Output of a DFT surrogate:

Within ML-r²SCAN, SrPd2SbAs (space group I4) is found to have a states at the Fermi level of 0.36 per eV per atom.
V36Au12C25 (space group I-42m) was studied in ML-r²SCAN, where its states at the Fermi level equals 0.57 per eV per atom.
NiIr2Zn4 (space group I4/mmm, #139) was studied in ML-r²SCAN, where its states at the Fermi level equals 0.19 per eV per atom.
Ti6Ir2C (space group C2/m, #12) was studied in ML-r²SCAN, where its states at the Fermi level equals 0.8 per eV per atom.
Within ML-r²SCAN, TiRuRhAg (space group P4mm, #99) is found to have a states at the Fermi level of 0.58 per eV per atom.
Within ML-r²SCAN, CuZnIn2 (space group Amm2, #38) is found to have a states at the Fermi level of 0.31 per eV per atom.
Mg4RhAg2Au (space group R-3m, #166) was studied in ML-r²SCAN, where its states at the Fermi level equals 0.34 per eV per atom.
Within ML-r²SCAN, BaCuSi (space group Immm, #71) is found to have a states at the Fermi level of 0.58 per eV per atom.
ScIn7 (space group Fm-3m) was studied in ML-r²SCAN, where its states at the Fermi level equals 0.50 per eV per atom.
Re4FeSi (space group R-3m, #166) was studied in ML-r²SCAN, where its states at the Fermi level equals 0.56 per eV per atom.
Sc2Pt2Pd (space group P4/mbm, #127) was studied in ML-r²SCAN, where its states at the Fermi level equals 0.54 per eV per atom.
Within ML-r²SCAN, BaNb2Zn4Ni3P (space group P-3m1, #164) is found to have a states at the Fermi level of 0.55 per eV per atom.
Ti3Ir (space group Pnma, #62) was studied in ML-r2SCAN+rVV10, where its states at the Fermi level equals 0.8 per eV per atom.
Within ML-r2SCAN+rVV10, TcMo6Au6 (space group C2/m, #12) is found to have a states at the Fermi level of 0.52 per eV per atom.
Within ML-r²SCAN, Ti5Ga2As (space group I4/mcm, #140) is found to have a states at the Fermi level of 0.8 per eV per atom.
Within ML-r2SCAN+rVV10, La5P2 (space group C2/c) is found to have a states at the Fermi level of 0.9 per eV per atom.
Zr3Ni2Mg (space group P4/mmm, #123) was studied in ML-r²SCAN, where its states at the Fermi level equals 0.8 per eV per atom.
Within ML-r²SCAN, La3PtSn (space group P-1, #2) is found to have a states at the Fermi level of 0.8 per eV per atom.
Cs5Ca3Pd2Au8 (space group P-3m1) was studied in ML-r²SCAN, where its states at the Fermi level equals 0.32 per eV per atom.
MnNi7In2 (space group I4/mmm, #139) was studied in ML-r²SCAN, where its states at the Fermi level equals 0.68 per eV per atom.
Within ML-r²SCAN, Ba3Sc8RhAu8 (space group F-43m, #216) is found to have a states at the Fermi level of 0.8 per eV per atom.
Within ML-r²SCAN, Zr3Mn2BeAl3 (space group P-62m, #189) is found to have a states at the Fermi level of 0.49 per eV per atom.
SrNi8PdRh2 (space group I4mm) was studied in ML-r²SCAN, where its states at the Fermi level equals 0.9 per eV per atom.
RaIrO3 (space group P63/mmc) was studied in ML-r²SCAN, where its states at the Fermi level equals 0.48 per eV per atom.